| crystal | space group | method | bulk modulus [GPa] |
|---|---|---|---|
| CdGa35Al3N39 | R3 | ML-DFT-r2SCAN | 194 |